# Approximate values from a learned model for known or invented materials

We ran ML-r2SCAN+rVV10 on triclinic As2F13TiY (space group P1, no. 1) and found that its elastic shear modulus is 10 GPa.
We ran an ML model of a dielectric-dependent hybrid with spin–orbit coupling on the PbSnO3/SrTiO3 heterojunction grown on SrSnO3(001) (remark: this method failed a lab check) and found that its conduction band offset of SrTiO3 with respect to PbSnO3 is 0.0 eV.